Output of a DFT surrogate for real and hypothetical materials (not calculations):

ML-r²SCAN with HSE06 band edges run on Ba1 Nb1 O6 Sb1 (P-31c, No. 163), H_i (remark: further charges may be stable) finished: (+1/0) CTL above the VBM = 3.54 eV
ML-DFT-r2SCAN run on P1 Re1 Sn2 W31 (C222_1, No. 20) finished: bulk modulus B = 305 GPa